Crystal, Space group, System, Method, Remark, Result
Ge–Zn0.125Mg0.875S heterointerface (substrate: In0.75Al0.25P(001)), -, -, ML-HSE06 with spin–orbit coupling, this method failed a lab check, electron barrier from the first layer into the second 0.6 eV
CdZnTe2 (112) [zincblende (110)]/PbSe (100) interface, -, -, ML-r2SCAN+rVV10 with HSE06 band edges, -, valence offset (film less substrate) -0.2 eV
NbZrN, "P4/nmm, #129", "neutral Zr monovacancy (VZr), Zr-rich conditions", ML-r2SCAN meta-GGA, -, formation energy 3.9 eV
NaBr (100)/CaZn2P2 (0001) interface, -, -, ML-r2SCAN+rVV10 with HSE06 band edges, -, valence offset (film less substrate) -2.9 eV
Y2ZrGeSe6, R-3m, -, ML-r2SCAN+rVV10, without LO-TO splitting, highest zone-center phonon frequency 233 cm-1
GaN–a-Al0.7Ga0.3O1.5 interface, -, -, ML-r2SCAN with hybrid band edges, a learned potential made the glass; this method failed a lab check, electron barrier 1.7 eV
ScS2, P21/c, -, ML-r2SCAN+rVV10, -, formation energy -1.8 eV/atom
Rb2CdP2S6, P21/c, -, ML-r2SCAN meta-GGA, -, electronic permittivity 4.1
BaGa4O7, "Pmn21, #31", native O interstitial (O_{i}), ML-HSE06 hybrid DFT, further charges may be stable, transition level above valence band (+1/0) 1.4 eV
Y2FeIn(221) surface, "Fm-3m, #225", -, ML-r2SCAN meta-GGA, -, work function 3.3 eV
CdBe2O3, "Cc, #9", -, ML-r2SCAN meta-GGA, -, shear modulus 80 GPa
BiSbTe3, Pnma, -, ML-r2SCAN+rVV10, -, predicted band gap 0.8 eV
Sr7CaLa14MgAg15, "Imma, #74", -, ML-r2SCAN meta-GGA, -, formation energy -0.2 eV/atom
Y3NiN, "Pm-3m, #221", -, ML-r2SCAN+rVV10, -, formation energy -0.8 eV/atom
ZrH2 (112)/tetragonal HfO2 (001), -, -, ML-r2SCAN+rVV10, this method failed a lab check, work of separation 1.8 J/m²
"film of MoPd on a-ZrO2, interfacial oxygen 4.5 nm⁻²", -, -, ML-r2SCAN meta-GGA, a learned potential made the glass; this method failed a lab check, effective work function 4.8 eV